Estimated by a model fitted to DFT

## Pm-3m CuAu3(110) on a P63/mmc AuSn(10-11) substrate
ML-predicted r2SCAN+rVV10 results
ideal work of separation: 2 J m⁻²

## P4/nmm BaHI(001) on P42/mnm SnO2(110)
ML-predicted r2SCAN+rVV10 results
ideal work of separation: 0.4 J m⁻²

## Pnma Ru2Si(010) on R-3m KLaS2(10-14)
ML-predicted r2SCAN+rVV10 results
remark: this method failed a lab check: work of separation
ideal work of separation: 1.3 J m⁻²

## Pm-3m ThTe(110) on a R-3m B13C2(01-15) substrate
ML-predicted r2SCAN+rVV10 results
ideal work of separation: 3.1 J m⁻²

## P63/mmc La(0001) on a Pmn21 Cu3PSe4(010) substrate
ML-predicted r2SCAN+rVV10 results
remark: this method failed a lab check: work of separation
ideal work of separation: 3.1 J m⁻²

## P63/mmc Sm(0001) on a P42/mnm CoGa3(100) substrate
ML-predicted r2SCAN+rVV10 results
ideal work of separation: 2.9 J m⁻²

## C2/m TiO(201) on a F-43m ZnSe(110) substrate
ML-predicted r2SCAN+rVV10 results
remark: this method failed a lab check: work of separation
ideal work of separation: 1.4 J m⁻²

## I41/amd YPO4(110) on a P42/mnm ZnF2(100) substrate
ML-predicted r2SCAN+rVV10 results
ideal work of separation: 1.9 J m⁻²

## P-3m1 MgI2(0001) on a P42/nmc ZrO2(100) substrate
ML-predicted r2SCAN+rVV10 results
ideal work of separation: 0.4 J m⁻²

## Pmc21 AlGaN2(010) [wurtzite (10-10)] on a R-3m B6As(01-12) substrate
ML-predicted r2SCAN+rVV10 results
ideal work of separation: 3 J m⁻²

## P63/mmc Hf(10-11) on a Pm-3m TmIn3(100) substrate
ML-predicted r2SCAN+rVV10 results
ideal work of separation: 2.9 J m⁻²

## R-3m Ba2PCl(10-14) on F-43m TbNiSb(110)
ML-predicted r2SCAN+rVV10 results
ideal work of separation: 1.1 J m⁻²

## P63/mmc WB2(10-12) on a Pbam PbZrO3(011) substrate
ML-predicted r2SCAN+rVV10 results
remark: this method failed a lab check: work of separation
ideal work of separation: 1.6 J m⁻²

## I4/mcm Hf2Si(101) on a Fm-3m Pb(100) substrate
ML-predicted r2SCAN+rVV10 results
ideal work of separation: 2 J m⁻²

## Pnma PtGe(011) on a P-3m1 SiTe2(10-10) substrate
ML-predicted r2SCAN+rVV10 results
ideal work of separation: 0.8 J m⁻²

## I4/mmm Hf3Te2(001) on a R-3m KLaO2(0001) substrate
ML-predicted r2SCAN+rVV10 results
remark: this method failed a lab check: work of separation
ideal work of separation: 0.2 J m⁻²

## P42/mnm MoO2(101) on a Pm-3m ScPd3(111) substrate
ML-predicted r2SCAN+rVV10 results
ideal work of separation: 2.6 J m⁻²

## P6/mmm YCu5(0001) on a P63/mmc Na3As(10-10) substrate
ML-predicted r2SCAN+rVV10 results
remark: this method failed a lab check: work of separation
ideal work of separation: 1.3 J m⁻²

## C2/m TaSb2(10-1) on a Pm-3m FeNi3(110) substrate
ML-predicted r2SCAN+rVV10 results
ideal work of separation: 2.7 J m⁻²

## P6/mmm LaGa2(10-11) on an I4/mmm WSi2(101) substrate
ML-predicted r2SCAN+rVV10 results
ideal work of separation: 2.2 J m⁻²

## Pm-3m TiIr3(100) on a Cmc21 ZrGeTe4(010) substrate
ML-predicted r2SCAN+rVV10 results
remark: this method failed a lab check: work of separation
ideal work of separation: 2.5 J m⁻²

## Fd-3m LaRh2(111) on a P63/mmc Mg(0001) substrate
ML-predicted r2SCAN+rVV10 results
ideal work of separation: 2 J m⁻²

## P63/mmc Be(10-11) on an I41/amd Sn(110) substrate
ML-predicted r2SCAN+rVV10 results
ideal work of separation: 1.7 J m⁻²

## P-3m1 SrMg2Bi2(10-11) on a P41212 TeO2(101) substrate
ML-predicted r2SCAN+rVV10 results
ideal work of separation: 0.9 J m⁻²